Machine-learning estimates, not calculations

Crystal & Theory & Remark & Result \\
\hline
orthorhombic NiGe(001) on top of cubic PrN(100) & ML-predicted r2SCAN+rVV10 & this method failed a lab check: work of separation & work per unit area to separate the interface into two free surfaces 1.45 J/m2 \\
rhombohedral Bi3Se4(0001) on top of A15 Nb3Te(111) & ML-predicted r2SCAN+rVV10 & - & work per unit area to separate the interface into two free surfaces 2.87 J/m2 \\
Ba(110) in contact with graphite-type C(0001) & ML-predicted r2SCAN+rVV10 & this method failed its lab check & reversible work per unit area to separate the interface into two free surfaces 0.65 J/m2 \\
MAX-phase Ti2AlN(0001) on top of paraelectric BaAl2O4(0001) & ML-predicted r2SCAN+rVV10 & this method failed a lab check: work of separation & work per unit area to separate the interface into two free surfaces 2.44 J/m2 \\
trigonal IrGe4(10-11) on top of tetragonal TaP(101) & ML-predicted r2SCAN+rVV10 & - & work per unit area to separate the interface into two free surfaces 2.64 J/m2 \\
trigonal CaZn2P2(0001) on top of trigonal Pr2O2S(0001) & ML-predicted r2SCAN+rVV10 & - & work per unit area to separate the interface into two free surfaces 1.5 J/m2 \\
monoclinic ZrSe3(001) on top of chalcopyrite AgInTe2(110) & ML-predicted r2SCAN+rVV10 & - & work per unit area to separate the interface into two free surfaces 0.23 J/m2 \\
cubic Mo3Ga(111) on top of cubic Li2Te(111) & ML-predicted r2SCAN+rVV10 & this method failed a lab check: work of separation & work per unit area to separate the interface into two free surfaces 1.38 J/m2 \\
hexagonal Pd2Ge(10-10) on top of monoclinic TaAs2(20-1) & ML-predicted r2SCAN+rVV10 & - & work per unit area to separate the interface into two free surfaces 2.32 J/m2 \\
hexagonal Mg(0001) on top of half-Heusler YPtSb(110) & ML-predicted r2SCAN+rVV10 & this method failed a lab check: work of separation & work per unit area to separate the interface into two free surfaces 1.51 J/m2 \\
tetragonal Co2B(110) on top of orthorhombic GeAsSe(001) & ML-predicted r2SCAN+rVV10 & this method failed a lab check: work of separation & work per unit area to separate the interface into two free surfaces 1.85 J/m2 \\
monoclinic CoGe(100) on top of tetragonal CuMnAs(100) & ML-predicted r2SCAN+rVV10 & - & work per unit area to separate the interface into two free surfaces 2.56 J/m2 \\